Surrogate-model predictions

2H-MoS2 [P63/mmc], P on S's site next to Sn on Mo's site by ML-predicted DFT-HSE06 → binding energy (positive if they attract) (P_S(-1) + Sn_Mo(-2) → P_S–Sn_Mo(-3)) -0.88 eV